Surrogate-model predictions for possibly hypothetical materials.

[ML-DFT (r2SCAN)] orthorhombic AlNbO3 [Pca21]: bulk modulus = 152 GPa
[ML-DFT (r2SCAN)] monoclinic OsTc7O4 [P21]: bulk modulus = 251 GPa